Estimated by a model fitted to DFT

1. CsAu(110) on MgB$_4$(101): ML-estimated r²SCAN+rVV10 work of separation 1.03 J m⁻²